{"formula": "Ti51Zr49 metallic glass", "xc": "ML-r2SCAN", "remark": "a learned potential made the glass", "energy of formation ΔEf [eV atom⁻¹]": 0.15}
{"formula": "amorphous N74Ta26 oxynitride with 28% N", "xc": "ML-r2SCAN+rVV10", "remark": "a learned potential made the glass", "energy of formation ΔEf [eV atom⁻¹]": -1.48}
{"formula": "amorphous Zr66Ba34 oxynitride with 68% N", "xc": "ML-r2SCAN+rVV10", "remark": "a learned potential made the glass", "energy of formation ΔEf [eV atom⁻¹]": -2.14}
{"formula": "a-La33Sb49Se18", "xc": "ML-r2SCAN+rVV10", "remark": "a learned potential made the glass", "energy of formation ΔEf [eV atom⁻¹]": -0.98}
{"formula": "Nb25Ta17Zr58 metallic glass", "xc": "ML-r2SCAN", "remark": "a learned potential made the glass", "energy of formation ΔEf [eV atom⁻¹]": 0.18}
{"formula": "amorphous Ca41Pb35Se24 oxide", "xc": "ML-r2SCAN+rVV10", "remark": "a learned potential made the glass", "energy of formation ΔEf [eV atom⁻¹]": -1.99}
{"formula": "B35Ca58Co4Si3 metallic glass", "xc": "ML-r2SCAN", "remark": "a learned potential made the glass", "energy of formation ΔEf [eV atom⁻¹]": -0.13}
{"formula": "amorphous Sb61Ge3Te36", "xc": "ML-r2SCAN+rVV10", "remark": "a learned potential made the glass", "energy of formation ΔEf [eV atom⁻¹]": 0.06}
{"formula": "amorphous Si68Zr20P7B5 oxide", "xc": "ML-r2SCAN+rVV10", "remark": "a learned potential made the glass", "energy of formation ΔEf [eV atom⁻¹]": -3.02}
{"formula": "Co39Fe46Hf15 metallic glass", "xc": "ML-r2SCAN", "remark": "a learned potential made the glass", "energy of formation ΔEf [eV atom⁻¹]": 0.00}
{"formula": "B21Co61Ta18 metallic glass", "xc": "ML-r2SCAN", "remark": "a learned potential made the glass", "energy of formation ΔEf [eV atom⁻¹]": -0.06}
{"formula": "amorphous Hf62Si29Al9 oxynitride with 50% N", "xc": "ML-r2SCAN+rVV10", "remark": "a learned potential made the glass", "energy of formation ΔEf [eV atom⁻¹]": -2.43}
{"formula": "a-Hf0.86Si0.14O2", "xc": "ML-r2SCAN+rVV10", "remark": "a learned potential made the glass", "energy of formation ΔEf [eV atom⁻¹]": -3.62}
{"formula": "a-Zr0.34Ti0.24Al0.23Ga0.19O1.79", "xc": "ML-r2SCAN+rVV10", "remark": "a learned potential made the glass", "energy of formation ΔEf [eV atom⁻¹]": -3.20}
{"formula": "amorphous H55Mg45 oxide", "xc": "ML-r2SCAN+rVV10", "remark": "a learned potential made the glass", "energy of formation ΔEf [eV atom⁻¹]": -2.23}
{"formula": "a-Bi53Sb47", "xc": "ML-r2SCAN+rVV10", "remark": "a learned potential made the glass", "energy of formation ΔEf [eV atom⁻¹]": 0.07}